Predictions of a model fitted to DFT for possibly hypothetical materials (not first-principles results)

Calculations on Ti4Ir3Cu2 [C2/m] with ML-r2SCAN yield an interband imaginary permittivity ε″ at 2 eV of 23.9.

With ML-r2SCAN, we obtain for intermetallic Ni4PtAu5 [No. 123] an interband imaginary permittivity ε″ at 2 eV of 16.1.

Calculations on intermetallic ScZrRuAl [No. 21] with ML-r2SCAN yield an interband imaginary permittivity ε″ at 2 eV of 21.8.

Calculations on intermetallic Li3Ni4Sn2 [No. 164] with ML-r2SCAN yield an interband imaginary permittivity ε″ at 2 eV of 10.6.